Estimates, from a fitted model

For each compound: ML-estimated band gap [electron-volts]; ML-estimated shear modulus [gigapascals]; ML-estimated formation enthalpy [eV/atom]
LiGeB6 is 2.3 140 -0.21
mercury telluride HgTe2 is 0.8 15 -0.11
cesium copper oxide Cs3CuO2 is 2.1 9 -1.23
copper dysprosium rubidium telluride Cu3DyRb2Te4 is 1.2 16 -0.87
SPb5Mo4Cl4O12 is 2.4 18 -1.64
zinc bismuth oxide ZnBiO3 is 1.8 41 -1.33
AlInSe3 is 2.3 17 -0.89
strontium neodymium nickel oxide SrNd2NiO5 is 2.4 66 -3.00